Within ML-DFT (r2SCAN), CsHgInSe3 (C2/c, no. 15) (remark: without LO-TO splitting) is found to have a maximum zone-center phonon frequency (no LO-TO splitting) of 232 cm-1.

Within ML-r2SCAN+rVV10, Sb3AsS6 (Pmc21, no. 26) (remark: without LO-TO splitting) is found to have a maximum zone-center phonon frequency (no LO-TO splitting) of 369 cm-1.

KV3Si6O17 (P-1, no. 2) was studied in ML-r2SCAN+U (remark: without LO-TO splitting), where its maximum zone-center phonon frequency (no LO-TO splitting) equals 1177 cm-1.

Within ML-r2SCAN+U, CoFeSc2GaO7 (Pmma, no. 51) (remark: without LO-TO splitting) is found to have a maximum zone-center phonon frequency (no LO-TO splitting) of 694 cm-1.

Within ML-DFT (r2SCAN), C7H9Br4NTi (Aea2, no. 41) (remark: without LO-TO splitting) is found to have a maximum zone-center phonon frequency (no LO-TO splitting) of 3248 cm-1.

zinc ferrite (Fd-3m, no. 227) was studied in ML-r2SCAN+U (remark: without LO-TO splitting), where its maximum zone-center phonon frequency (no LO-TO splitting) equals 665 cm-1.

InSi7Ag14Pb (P-6, no. 174) was studied in ML-DFT (r2SCAN) (remark: without LO-TO splitting), where its maximum zone-center phonon frequency (no LO-TO splitting) equals 327 cm-1.

CdBe4Te5 (P3m1, no. 156) was studied in ML-r2SCAN+rVV10 (remark: without LO-TO splitting), where its maximum zone-center phonon frequency (no LO-TO splitting) equals 540 cm-1.

Within ML-r2SCAN+rVV10, Mg2BeGeTe4 (I-4, no. 82) (remark: without LO-TO splitting) is found to have a maximum zone-center phonon frequency (no LO-TO splitting) of 384 cm-1.

Within ML-DFT (r2SCAN), MgAg2MnS4 (I222, no. 23) (remark: without LO-TO splitting) is found to have a maximum zone-center phonon frequency (no LO-TO splitting) of 366 cm-1.

Within ML-r2SCANh, Ba2Sc2Se5 (Pnma, no. 62) (remark: without LO-TO splitting) is found to have a maximum zone-center phonon frequency (no LO-TO splitting) of 319 cm-1.

Within ML-DFT (r2SCAN), dicalcium ruthenate (P21/c, no. 14) (remark: without LO-TO splitting) is found to have a maximum zone-center phonon frequency (no LO-TO splitting) of 704 cm-1.

Na2Se5 (Pnma) was studied in ML-DFT (r2SCAN) (remark: without LO-TO splitting), where its maximum zone-center phonon frequency (no LO-TO splitting) equals 268 cm-1.

Within ML-r2SCAN+U, Mn2W3O8 (P63mc) (remark: without LO-TO splitting) is found to have a maximum zone-center phonon frequency (no LO-TO splitting) of 823 cm-1.

Co2PbGe (I422, no. 97) was studied in ML-DFT (r2SCAN) (remark: without LO-TO splitting), where its maximum zone-center phonon frequency (no LO-TO splitting) equals 281 cm-1.

GdNb2O6 (P21/c, no. 14) was studied in ML-r2SCANh (remark: without LO-TO splitting), where its maximum zone-center phonon frequency (no LO-TO splitting) equals 813 cm-1.

Within ML-DFT (r2SCAN), KTaCl2F4 (P42/mcm, no. 132) (remark: without LO-TO splitting) is found to have a maximum zone-center phonon frequency (no LO-TO splitting) of 665 cm-1.

Within ML-DFT (r2SCAN), La2Na2O2SeS (P4mm, no. 99) (remark: without LO-TO splitting) is found to have a maximum zone-center phonon frequency (no LO-TO splitting) of 439 cm-1.

ordered Zn2Ge0.125Si0.875O4 (Cm, no. 8) was studied in ML-r2SCANh (remark: without LO-TO splitting), where its maximum zone-center phonon frequency (no LO-TO splitting) equals 1020 cm-1.

Within ML-r2SCAN+rVV10, PbHo2Si2Se8 (Cc, no. 9) (remark: without LO-TO splitting) is found to have a maximum zone-center phonon frequency (no LO-TO splitting) of 455 cm-1.

Ti6ZnIn3Se6O11 (P4mm, no. 99) was studied in ML-r2SCAN+rVV10 (remark: without LO-TO splitting), where its maximum zone-center phonon frequency (no LO-TO splitting) equals 734 cm-1.

Within ML-DFT (r2SCAN), BeAl7SiH9N12 (Pc, no. 7) (remark: without LO-TO splitting) is found to have a maximum zone-center phonon frequency (no LO-TO splitting) of 3236 cm-1.

CsDy2Cl7 (Pnma, no. 62) was studied in ML-r2SCAN+rVV10 (remark: without LO-TO splitting), where its maximum zone-center phonon frequency (no LO-TO splitting) equals 295 cm-1.

ZrTeS4 (P2/m, no. 10) was studied in ML-r2SCAN+rVV10 (remark: without LO-TO splitting), where its maximum zone-center phonon frequency (no LO-TO splitting) equals 329 cm-1.

Co6NiAl5 (Cmmm) was studied in ML-DFT (r2SCAN) (remark: without LO-TO splitting), where its maximum zone-center phonon frequency (no LO-TO splitting) equals 415 cm-1.

Within ML-DFT (r2SCAN), ordered Na0.6Li0.4WF6 (R-3, no. 148) (remark: without LO-TO splitting) is found to have a maximum zone-center phonon frequency (no LO-TO splitting) of 728 cm-1.

Sr4Bi2Te (I-42d) was studied in ML-DFT (r2SCAN) (remark: without LO-TO splitting), where its maximum zone-center phonon frequency (no LO-TO splitting) equals 142 cm-1.

Within ML-r2SCAN+rVV10, TlAlP2S7 (C2) (remark: without LO-TO splitting) is found to have a maximum zone-center phonon frequency (no LO-TO splitting) of 601 cm-1.

Zn(OH)2·H2O (Cc, no. 9) was studied in ML-r2SCANh (remark: without LO-TO splitting), where its maximum zone-center phonon frequency (no LO-TO splitting) equals 3618 cm-1.

Within ML-DFT (r2SCAN), LaSmBe2O5 (Cc, no. 9) (remark: without LO-TO splitting) is found to have a maximum zone-center phonon frequency (no LO-TO splitting) of 874 cm-1.

ferrous pyrophosphate (P-1, no. 2) was studied in ML-r2SCAN+U (remark: without LO-TO splitting), where its maximum zone-center phonon frequency (no LO-TO splitting) equals 1157 cm-1.

Within ML-DFT (r2SCAN), KP3 (Im-3, no. 204) (remark: without LO-TO splitting) is found to have a maximum zone-center phonon frequency (no LO-TO splitting) of 490 cm-1.